Output of a DFT surrogate for possibly hypothetical materials.

When the Ag_{Al} defect in rhombohedral AgAlO₂ in No. 166 is calculated with ML-r2SCAN with HSE06 band edges (remark: further charges may be stable), the transition level ε(0/+1) measured from the VBM is 0.54 eV.
When the Gd_{Zn} defect in cubic Zn₄SeS₃ in No. 215 is calculated with ML-HSE06 (remark: further charges may be stable; 4f levels left out), the transition level ε(0/+1) measured from the VBM is 3.01 eV.
We ran ML-DD-RSH-CAM on the F_{O} defect in triclinic C₆H₅K₂NaO₇ in No. 2 (remark: further charges may be stable) and found that its transition level ε(0/+1) measured from the VBM is 5.09 eV.
When the Br_{S} defect in triclinic Al₂P₄S₁₃ in No. 2 is calculated with ML-r2SCAN with HSE06 band edges (remark: further charges may be stable), the transition level ε(0/+1) measured from the VBM is 1.58 eV.
We ran ML-HSE06 on interstitial H in Sr2CoTaO6 in Fm-3m (remark: further charges may be stable) and found that its transition level ε(0/+1) measured from the VBM is 2.71 eV.
When the V_{Sb} defect in orthorhombic Sb₂O₅ in No. 19 is calculated with ML-HSE06 (remark: further charges may be stable), the transition level ε(0/+1) measured from the VBM is 1.54 eV.
We ran ML-HSE06 on S vacancy in SrAuSF in Cmme (remark: further charges may be stable) and found that its transition level ε(0/+1) measured from the VBM is 0.01 eV.
We ran ML-HSE06 on the Se_{Al} defect in tetragonal KAl₃As₂Se₂ in No. 115 (remark: further charges may be stable) and found that its transition level ε(0/+1) measured from the VBM is 0.78 eV.
We ran ML-r2SCAN with HSE06 band edges on the La_{Sr} defect in tetragonal SrMoO₄ in No. 88 (remark: further charges may be stable) and found that its transition level ε(0/+1) measured from the VBM is 4.23 eV.
We ran ML-r2SCAN with HSE06 band edges on the N_{Se} defect in monoclinic RuPSe in No. 14 (remark: further charges may be stable) and found that its transition level ε(0/+1) measured from the VBM is 0.30 eV.
We ran ML-DD-RSH-CAM on C on O's site in La3SmSc2Ta6O24 in C2/c (remark: further charges may be stable; 4f levels left out) and found that its transition level ε(0/+1) measured from the VBM is 4.11 eV.
We ran ML-r2SCAN with HSE06 band edges on the Kᵢ defect in trigonal PbS₂ in No. 154 (remark: further charges may be stable) and found that its transition level ε(0/+1) measured from the VBM is 1.54 eV.
When the Al_{Zn} defect in tetragonal MgHgZn₂S₄ in No. 121 is calculated with ML-r2SCAN with HSE06 band edges (remark: further charges may be stable), the transition level ε(0/+1) measured from the VBM is 2.63 eV.
We ran ML-r2SCAN+rVV10 with HSE06 band edges on the Er_{Hg} defect in cubic MgHg₃S₄ in No. 215 (remark: further charges may be stable; 4f levels left out) and found that its transition level ε(0/+1) measured from the VBM is 1.36 eV.
We ran ML-DD-RSH-CAM on the Oᵢ defect in triclinic C₁₀H₉NO₆Zn in No. 2 (remark: further charges may be stable) and found that its transition level ε(0/+1) measured from the VBM is 1.95 eV.
We ran ML-HSE06 on the Br_{Se} defect in cubic YRhSe in No. 216 (remark: further charges may be stable) and found that its transition level ε(0/+1) measured from the VBM is 0.74 eV.
When Cl on S's site in HgCr2S4 in Fd-3m is calculated with ML-r2SCAN with HSE06 band edges (remark: further charges may be stable), the transition level ε(0/+1) measured from the VBM is 1.46 eV.
We ran ML-DD-RSH-CAM on F vacancy in KAl2F7 in C2/m (remark: further charges may be stable) and found that its transition level ε(0/+1) measured from the VBM is 8.97 eV.
When the Znᵢ defect in trigonal Zn₃ZrS₅ in No. 157 is calculated with ML-DD-RSH-CAM (remark: further charges may be stable), the transition level ε(0/+1) measured from the VBM is 2.05 eV.
We ran ML-HSE06 on the I_{Se} defect in orthorhombic CuP₂Se in No. 61 (remark: further charges may be stable) and found that its transition level ε(0/+1) measured from the VBM is 0.61 eV.
When the V_{O} defect in tetragonal AcOCl in No. 129 is calculated with ML-r2SCAN+rVV10 with HSE06 band edges (remark: further charges may be stable), the transition level ε(0/+1) measured from the VBM is 4.34 eV.
We ran ML-HSE06 on S on F's site in C8H4F3N in P21/c (remark: further charges may be stable) and found that its transition level ε(0/+1) measured from the VBM is 1.30 eV.
When the Li_{Ta} defect in rhombohedral Li₈TaSb₇O₂₄ in No. 146 is calculated with ML-r2SCAN with HSE06 band edges (remark: further charges may be stable), the transition level ε(0/+1) measured from the VBM is 1.46 eV.
When interstitial Te in LiInTe2 in Cc is calculated with ML-DD-RSH-CAM (remark: further charges may be stable), the transition level ε(0/+1) measured from the VBM is 0.60 eV.